These calculated values have been blurred a little, so none is exact

Crystal, Symmetry, Case, Theory, Binding energy (positive if they attract) (Ti_Hf(-2) + Y_Hf(-1) → Ti_Hf–Y_Hf(-3)) [eV]
HfO2, Pca21, complex of substitutional Ti on the Hf site and Y substituting for Hf at nearest-neighbour separation, approximate HSE06, -0.18